| Compound | Symmetry | Case | Method | Remark | Result |
|---|---|---|---|---|---|
| glassy Si0.59Ti0.41O1.714N0.19 | - | - | ML-HSE06 | a learned potential made the glass | predicted bandgap with tail states 3.59 eV |
| Li2Nd6Si5Sn9Rh15 | Fdd2 | neutral V_Sn defect, Sn-rich | ML-r²SCAN | - | defect formation enthalpy ΔHf 2.19 eV |
| HfGeO4(001) with an In(101) overlayer | - | - | ML-r2SCAN+rVV10 | this method failed a lab check | reversible work per unit area to separate the interface into two free surfaces 0.46 J m-2 |
| Bi (bismuth) | R-3m | dilute solid solution of silicon | ML-r2SCAN+rVV10 | - | solution energy E_sol (elemental solute reference) 1.23 eV |
| NbC(001) with a NiAl(110) overlayer | - | - | ML-r2SCAN+rVV10 | this method failed a lab check | reversible work per unit area to separate the interface into two free surfaces 2.18 J m-2 |
| (010)-oriented CaTh4(AsO4)6 surface | P1 | from the bulk band edges | ML-HSE06 | - | valence band maximum below the vacuum level 8.74 eV |
| Ag2(AsH3)4SO4 | P-421c | - | ML-r2SCAN+rVV10 | - | incompressibility 17.8 GPa |
| BiOBr monolayer supported on AuIn2(111) | - | - | ML-r2SCAN+rVV10 | - | unrelaxed work of separation W_sep 0.28 J m-2 |